Calculated results with some random noise added

The S_C-Sn_C complex in diamond was studied in approximate HSE06 (remark: S_C–Sn_C(0) has rearranged away from the named sites; the host may rearrange around S_C–Sn_C(0); S_C–Sn_C(0) may not be converged), where its binding energy (positive if they attract) (S_C(0) + Sn_C(0) → S_C–Sn_C(0)) equals 0.29 eV.